Machine-learning estimates for materials that may not exist (not calculations):

* La3BO3N2(210) slab [Pnma], from the bulk band edges: ML-HSE06 ionization energy 4.0 eV
* AuVCl6 [P-1]: ML-r²SCAN+U+rVV10 hole mass 4 m_e
* PrMo6Se8 [R-3], neutral Pr vacancy, Pr-rich: ML-r2SCAN defect formation energy 4.7 eV
* Cu2GeO4 [I-42d], Ni_Ge: an ML model of the study of a defect (r²SCAN, against HSE06's band edges) (remark: further charges may be stable) defect's formation energy in mid-gap, under the growth that favours it 2.0 eV
* Rb2TeS2 [Cmc21], temp. 300 K: ML-r²SCAN+rVV10 isotopically pure lattice thermal conductivity 0.8 W/(m K)
* amorphous Ge20Si4Se76 (at.%): ML-r²SCAN+D3 (remark: a learned potential made the glass) formation energy -0.1 eV/atom
* film of amorphous Ga2Si2O7 on InAs: ML-r²SCAN with hybrid band edges (remark: a learned potential made the glass; this method failed a lab check) electron barrier 3.0 eV
* Ca3Zn2Ga9 [P31m]: ML-r2SCAN shear modulus 33 GPa
* film of amorphous Zr0.8Y0.2O1.9 on InGaAs2: ML-r²SCAN with hybrid band edges (remark: a learned potential made the glass; this method failed a lab check) electron barrier 2.4 eV
* Ga3GeCN3 [Pm]: ML-r2SCAN electronic permittivity 5.9
* Na(110) on Ta-ended Ta2AlC(0001) (211 MAX structure): ML-r²SCAN+rVV10 (remark: this method failed a lab check) work of separation 1.5 J/m²
* Ti alloyed with Tl (T = 900 K): ML-r2SCAN free energy of segregation to grain boundaries -0.3 eV